Rough figures, taken from calculations and perturbed at random

When v_Mg-mediated Li_Mg diffusion in rock-salt MgO (q=-3) is calculated with approximate HSE06 (remark: The guest and the vacancy have formal charges of one sign, so they may repel, and be kept together only by the definition), the migration barrier (in all three dimensions) is 1.32 eV.